These calculated values have been blurred a little, so none is exact

wurtzite AlN (P63mc), Ca_Al substitution next to sulfur in place of one nitrogen atom / approximate HSE06 / position of the +1/0 level above the VBM: 0.78 eV
hafnon, HfSiO4, Y substituting for Hf adjacent to one H atom in an interstitial position / approximate HSE06 / 0/-2 level relative to the VBM: 4.74 eV
hexagonal La2O3 (P-3m1), 1NN complex of the Sr-on-La substitution with a vacant La site / approximate HSE06 (remark: the host may rearrange around Sr_La–v_La(0); the host may rearrange around Sr_La–v_La(-2)) / ε(0/-2) referenced to the valence band edge: 1.63 eV
wurtzite GaN (P63mc), Si substituting for Ga and substitutional Ca on the Ga site on neighbouring sites / approximate HSE06 / position of the +1/0 level above the VBM: 0.82 eV
Hf0.5Zr0.5O2 in hafnia's polar orthorhombic form, with Hf and Zr in alternate (001) planes, N_O-Ta_Hf pair / approximate HSE06 (remark: the host may rearrange around N_O–Ta_Hf(+6); N_O–Ta_Hf(+6) may not be converged) / ε(+6/+4) referenced to the valence band edge: 1.06 eV
monoclinic HfO2 (P21/c), complex of Lu in place of one Hf atom and Lu replacing a Hf atom / approximate HSE06 (remark: the host may rearrange around Lu_Hf–Lu_Hf(+1); a lower state of Lu_Hf–Lu_Hf(+1) may be missing; the host may rearrange around Lu_Hf–Lu_Hf(0)) / +1/0 ionization level above the VBM: 0.58 eV
C (Fd-3m), Mg atom occupying a C site paired with substitutional S on the C sublattice / approximate HSE06 / transition level above valence band (+1/0): 1.05 eV
molybdenite (MoS2) (P63/mmc), N_S-O_S pair / approximate HSE06 (remark: N_S–O_S(0) has its parts in two layers) / thermodynamic 0/-1 level above the valence band: -0.43 eV
monoclinic ZrO2, nearest-neighbour configuration of Si substituting for Zr and Ga occupying one Zr site / approximate HSE06 (remark: some electrons of Ga_Zr–Si_Zr(-3) may be the host's own; the host may rearrange around Ga_Zr–Si_Zr(-3)) / thermodynamic -1/-3 level above the valence band: 5.35 eV
α-Al2O3, Ca_Al-Ga_Al pair / approximate HSE06 / location of ε(+1/0) above the valence band edge: 0.77 eV
rock-salt MgO, Al at a Mg site next to Ti on the Mg site / approximate HSE06 / ε(+3/+2) referenced to the valence band edge: 2.66 eV
InGaZnO4 (P2/m), Ga on Zn's site next to interstitial H, an ordered alloy / approximate HSE06 (remark: at or just beyond a band edge in HSE06) / +2/0 ionization level above the VBM: 2.81 eV
bixbyite Y2O3, complex of substitutional Al on the Y sublattice and the O vacancy / approximate HSE06 / energy of the -1/-2 transition above the valence band top: 5.4 eV
zinc-blende GaP, one Cd atom in place of a host Ga atom with O at a site normally held by P as its nearest neighbour / approximate HSE06 / thermodynamic charge transition level (0/-2) from the valence band: 2.19 eV
zinc-blende CdTe, In atom occupying a Cd site paired with a V_Te vacancy / approximate HSE06 / thermodynamic charge transition level (+3/+1) from the valence band: 0.35 eV
3C-SiC, complex of aluminum in place of one silicon atom and substitutional carbon on the silicon sublattice / approximate HSE06 / transition level for 0/-1 relative to the VBM: -0.07 eV